## bismuth triborate [C2]
ML-r2SCAN and HSE06 results
largest longitudinal d: 40.7 pC/N

## PZT 75/25 [Pm]
ML-DFT (r2SCAN) results
largest longitudinal d: 76.2 pC/N

## NaPbBe2(CO3)2F [Cc]
ML-DFT (r2SCAN) results
largest longitudinal d: 7.6 pC/N

## Be2Sn2As3N [C2]
ML-DFT (r2SCAN) results
largest longitudinal d: 2.0 pC/N